compound, symmetry, method, remark, result
amorphous Cr81Si19 oxide, -, ML-r2SCAN+rVV10, a learned potential made the glass, ΔE_f -2.2 eV atom⁻¹
Pd5GaP, P4/mmm, ML-r2SCAN, -, plasma energy 3.3 eV